According to ML-r2SCAN+rVV10 shifted to the HSE06 gap, LiNpBr6 in C2/m has a birefringence at long wavelengths of 0.081.